Surrogate-model predictions for materials that may not exist:

NiYSi (I41md), Y_Ni + Ni_Y antisite pair, charge: 0 | ML-r2SCAN meta-GGA | formation energy of a close antisite pair: 3.8 eV
WNi2O5 (P-1), W_Ni + Ni_W antisite pair, charge: 0 | ML-r2SCAN meta-GGA | formation energy of a close antisite pair: 3.6 eV
WMoTe4 (Pnma), Te and W on each other's sites, charge: 0 | ML-r2SCAN meta-GGA | formation energy of a close antisite pair: 5.2 eV
Cr5GeB2 (I4/mcm), B and Ge on each other's sites, charge: 0 | ML-r2SCAN meta-GGA | formation energy of a close antisite pair: 1.9 eV
Zr4Ge3Si (P21/m), Ge_Si + Si_Ge antisite pair, charge: 0 | ML-r2SCAN meta-GGA | formation energy of a close antisite pair: 0.1 eV
FeTi8Si2 (Immm), Si_Fe + Fe_Si antisite pair, charge: 0 | ML-r2SCAN meta-GGA | formation energy of a close antisite pair: 0.6 eV
AlZnCdAgTe4 (I-4), Zn_Ag + Ag_Zn antisite pair, charge: 0 | ML-r2SCAN meta-GGA | formation energy of a close antisite pair: 0.2 eV
HfSi3Ru4 (P-1), Si_Ru + Ru_Si antisite pair, charge: 0 | ML-r2SCAN meta-GGA | formation energy of a close antisite pair: 2.8 eV
RaGeP2 (I-42d), Ra_Ge + Ge_Ra antisite pair, charge: 0 | ML-r2SCAN meta-GGA | formation energy of a close antisite pair: 4.7 eV
Ca5Sr4 (I4/mmm), Ca_Sr + Sr_Ca antisite pair, charge: 0 | ML-r2SCAN meta-GGA | formation energy of a close antisite pair: -0.1 eV
AuPd5SnNa2 (P-3m1), Au_Pd + Pd_Au antisite pair, charge: 0 | ML-r2SCAN meta-GGA | formation energy of a close antisite pair: 0.0 eV
AlHg2CuTe4 (I-4), Cu_Hg + Hg_Cu antisite pair, charge: 0 | ML-r2SCAN+rVV10 | formation energy of a close antisite pair: 0.2 eV
SnCoF6 (R-3), Co_Sn + Sn_Co antisite pair, charge: 0 | ML-r2SCAN+U | formation energy of a close antisite pair: 2.3 eV
Zr4BN2 (C2/m), Zr_B + B_Zr antisite pair, charge: 0 | ML-r2SCAN meta-GGA | formation energy of a close antisite pair: 6.3 eV
RuCoPS (Pmn21), Ru_S + S_Ru antisite pair, charge: 0 | ML-r2SCAN+rVV10 | formation energy of a close antisite pair: 3.9 eV
Ti3Th3N (Fd-3m), Ti and Th on each other's sites, charge: 0 | ML-r2SCAN meta-GGA | formation energy of a close antisite pair: 0.9 eV
Mo2Ge3Si (P4mm), Ge_Si + Si_Ge antisite pair, charge: 0 | ML-r2SCAN meta-GGA | formation energy of a close antisite pair: 0.0 eV
V2Zn2TeSe8O2 (P21/c), V and Te on each other's sites, charge: 0 | ML-r2SCAN meta-GGA | formation energy of a close antisite pair: 2.6 eV
Si3SnSb2Ru3 (C2), Sn_Sb + Sb_Sn antisite pair, charge: 0 | ML-r2SCAN meta-GGA | formation energy of a close antisite pair: 0.2 eV
Sr7Ca6O21 (R-3), Ca and Sr on each other's sites, charge: 0 | ML-r2SCAN meta-GGA | formation energy of a close antisite pair: 0.1 eV
ZrMn6Si4 (R-3m), Mn and Si on each other's sites, charge: 0 | ML-r2SCAN meta-GGA | formation energy of a close antisite pair: 1.8 eV
copper(II) pyroarsenate (C2/c), Cu_As + As_Cu antisite pair, charge: 0 | ML-r2SCAN meta-GGA | formation energy of a close antisite pair: 3.1 eV
RuNiMgGe (P-4m2), Ni_Ru + Ru_Ni antisite pair, charge: 0 | ML-r2SCAN meta-GGA | formation energy of a close antisite pair: -0.2 eV
YTaCo2Sb2 (Pmn21), Y and Ta on each other's sites, charge: 0 | ML-r2SCAN meta-GGA | formation energy of a close antisite pair: 1.9 eV
Sn3Y6SeS2 (C2/m), Sn_Y + Y_Sn antisite pair, charge: 0 | ML-r2SCAN meta-GGA | formation energy of a close antisite pair: 5.2 eV
Hg6SnCa9Ge16O48 (Cm), Sn_Ca + Ca_Sn antisite pair, charge: 0 | ML-r2SCAN meta-GGA | formation energy of a close antisite pair: 1.2 eV
platinum(II) sulfate (Pnma), O_S + S_O antisite pair, charge: 0 | ML-r2SCAN+U | formation energy of a close antisite pair: 8.2 eV
Sc5Ge3 (I4/mcm), Ge and Sc on each other's sites, charge: 0 | ML-r2SCAN meta-GGA | formation energy of a close antisite pair: 3.8 eV
La2Cu2Zn (Cmmm), Cu and La on each other's sites, charge: 0 | ML-r2SCAN meta-GGA | formation energy of a close antisite pair: 2.2 eV
Sn3TiO8 (I-42m), Sn and Ti on each other's sites, charge: 0 | ML-r2SCAN meta-GGA | formation energy of a close antisite pair: 0.0 eV
Ge2Te3 (R-3m), Ge_Te + Te_Ge antisite pair, charge: 0 | ML-r2SCAN+rVV10 | formation energy of a close antisite pair: 0.8 eV
Y6Al2Ga2FeAg (R3m), Ag and Ga on each other's sites, charge: 0 | ML-r2SCAN meta-GGA | formation energy of a close antisite pair: -0.1 eV